K₃OBr (space group Pm3̄m) | ML-r2SCAN+rVV10 (remark: without LO-TO splitting) | highest-frequency Γ mode without LO–TO splitting 254 cm^-1
Sc₅(AlN₂)₂(N₃) (space group Pna2₁) | ML-r²SCAN (remark: without LO-TO splitting) | highest-frequency Γ mode without LO–TO splitting 803 cm^-1
double perovskite Sr₂HoRuO₆ | ML-r²SCAN (remark: without LO-TO splitting) | highest-frequency Γ mode without LO–TO splitting 761 cm^-1
AgGaSi₂P₄ (space group I4̄) | ML-r²SCAN (remark: without LO-TO splitting) | highest-frequency Γ mode without LO–TO splitting 486 cm^-1
TaRh (space group Pm-3m) | ML-r²SCAN (remark: without LO-TO splitting) | highest-frequency Γ mode without LO–TO splitting 150 cm^-1
half-Heusler TiFeTe | ML-r²SCAN (remark: without LO-TO splitting) | highest-frequency Γ mode without LO–TO splitting 267 cm^-1
ZrWO₄ (space group C2/c) | ML-r²SCAN (remark: without LO-TO splitting) | highest-frequency Γ mode without LO–TO splitting 757 cm^-1
Mn₃Fe₂NiGe₃ (space group R3m) | ML-r²SCAN (remark: without LO-TO splitting) | highest-frequency Γ mode without LO–TO splitting 279 cm^-1
CsGa₃(SeO₃)₂F₆ (space group P6₃mc) | ML-r²SCAN (remark: without LO-TO splitting) | highest-frequency Γ mode without LO–TO splitting 874 cm^-1
SmSnMoBrO₆ (space group C2) | ML-r²SCAN (remark: without LO-TO splitting) | highest-frequency Γ mode without LO–TO splitting 885 cm^-1
BeBr₂ (beryllium dibromide) (space group P6₃mc) | ML-r2SCAN+rVV10 (remark: without LO-TO splitting) | highest-frequency Γ mode without LO–TO splitting 601 cm^-1
KHoSe2 (space group R-3m) | ML-r2SCAN+rVV10 (remark: without LO-TO splitting) | highest-frequency Γ mode without LO–TO splitting 187 cm^-1
SrSn(PO₄)₂ (space group C2/m) | ML-r²SCAN (remark: without LO-TO splitting) | highest-frequency Γ mode without LO–TO splitting 1199 cm^-1
KGeFeO₃ (space group P6₃) | ML-HSE06 (remark: without LO-TO splitting) | highest-frequency Γ mode without LO–TO splitting 851 cm^-1
Hf₂NiMnO₆ (space group P2₁/c) | ML-r2SCAN+U (remark: without LO-TO splitting) | highest-frequency Γ mode without LO–TO splitting 684 cm^-1
LiV2O6 (space group Cmcm) | ML-r²SCAN (remark: without LO-TO splitting) | highest-frequency Γ mode without LO–TO splitting 1067 cm^-1
Sr₅CdAl₂O₈F₂ (space group Fmm2) | ML-r²SCAN (remark: without LO-TO splitting) | highest-frequency Γ mode without LO–TO splitting 793 cm^-1
CoAuF₆ (space group R3̄) | ML-r2SCAN+U (remark: without LO-TO splitting) | highest-frequency Γ mode without LO–TO splitting 576 cm^-1
MgSe2 (space group P-3m1) | ML-r2SCAN+rVV10 (remark: without LO-TO splitting) | highest-frequency Γ mode without LO–TO splitting 290 cm^-1
In2Te2Se (space group P21) | ML-r2SCAN+rVV10 (remark: without LO-TO splitting) | highest-frequency Γ mode without LO–TO splitting 217 cm^-1
Ba₂ScInS₅ (space group Cmc2₁) | ML-r2SCAN+rVV10 (remark: without LO-TO splitting) | highest-frequency Γ mode without LO–TO splitting 371 cm^-1
Hf₅Pd₄Si₆ (space group Immm) | ML-r²SCAN (remark: without LO-TO splitting) | highest-frequency Γ mode without LO–TO splitting 431 cm^-1
MnIn (space group P4/mmm) | ML-r²SCAN (remark: without LO-TO splitting) | highest-frequency Γ mode without LO–TO splitting 187 cm^-1
NaMgPO₄ (sodium magnesium orthophosphate) (space group Pnma) | ML-r2SCAN+U (remark: without LO-TO splitting) | highest-frequency Γ mode without LO–TO splitting 1133 cm^-1